# Learned estimates of DFT results for possibly hypothetical materials

[ML-r2SCAN+U] Sr15V11PbO46 (P-4m2): electron DOS effective mass = 6.7 m₀
[ML-r2SCAN+rVV10] F8MgO2V2 (C2/m): electron DOS effective mass = 21.9 m₀
[ML-r2SCAN+U] Ce3Co3Ge2IrO18 (P-1): electron DOS effective mass = 12.3 m₀
[ML-r2SCAN+rVV10] TlScGeCl6 (P312): electron DOS effective mass = 15.5 m₀
[ML-DFT-r2SCAN] F6Li2Pd (P4_2/mnm): electron DOS effective mass = 8.2 m₀
[ML-r2SCAN+rVV10] InLaMnS3 (P2_1/m): electron DOS effective mass = 2.9 m₀
[ML-DFT-r2SCAN] Mg3O4Sr (Cmmm): electron DOS effective mass = 0.35 m₀
[ML-r2SCAN+rVV10] AsK2S3 (C2/m): electron DOS effective mass = 1.41 m₀
[ML-DFT-r2SCAN] F8Li2MgZr (I-4): electron DOS effective mass = 32 m₀
[ML-DFT-r2SCAN] Cl2Cs2F4S (I4/mmm): electron DOS effective mass = 3.3 m₀
[ML-r2SCAN+U] CoF6Ga2Mg (Fm-3m): electron DOS effective mass = 7.3 m₀
[ML-r2SCAN+rVV10] GeRaS3 (P2_1/c): electron DOS effective mass = 1.75 m₀
[ML-r2SCAN+rVV10] Ag15As3S20Sb2 (Pca2_1): electron DOS effective mass = 0.35 m₀
[ML-r2SCAN+rVV10] Cl6Cs2Th (P-3m1): electron DOS effective mass = 20.0 m₀
[ML-r2SCAN+rVV10] RbS3SiTl (Cmcm): electron DOS effective mass = 1.28 m₀
[ML-r2SCAN+U] MnNiO6Sb (Pc): electron DOS effective mass = 2.63 m₀
[ML-DFT-r2SCAN] Er2LiRbS4 (Cmcm): electron DOS effective mass = 0.76 m₀
[ML-DFT-r2SCAN] MgSrNI (R3): electron DOS effective mass = 0.39 m₀
[ML-DFT-r2SCAN] AsClMgSr (P4/nmm): electron DOS effective mass = 0.65 m₀
[ML-r2SCAN+rVV10] B2H24In2N16 (P-1): electron DOS effective mass = 0.59 m₀
[ML-r2SCAN+rVV10] CsH7O16Se4 (P1): electron DOS effective mass = 0.71 m₀
[ML-r2SCAN+U] FeO6TeZn (P-31c): electron DOS effective mass = 3.0 m₀
[ML-r2SCAN+rVV10] BH9O2Si5 (P2_12_12_1): electron DOS effective mass = 3.1 m₀
[ML-DFT-r2SCAN] AuHfNaO3 (C2/c): electron DOS effective mass = 1.10 m₀
[ML-r2SCAN+rVV10] Cu3H12C6O4F (P21/c): electron DOS effective mass = 4.0 m₀
[ML-DFT-r2SCAN] K4N2Pd (Cmcm): electron DOS effective mass = 4.8 m₀
[ML-r2SCAN+rVV10] Li3O16Sb8Ta (C222): electron DOS effective mass = 1.70 m₀
[ML-DFT-r2SCAN] La2O7Zr2 (Fd-3m): electron DOS effective mass = 1.85 m₀
[ML-DFT-r2SCAN] Na2O9PoSn3 (R3m): electron DOS effective mass = 0.75 m₀
[ML-DFT-r2SCAN] Ba2Sc2Te5 (C2): electron DOS effective mass = 1.26 m₀
[ML-r2SCAN+rVV10] Th2Tl14Pb6Se8S9 (Pm): electron DOS effective mass = 0.60 m₀
[ML-r2SCAN+U+rVV10] (NH4)2Ga3O8 (P4bm): electron DOS effective mass = 0.45 m₀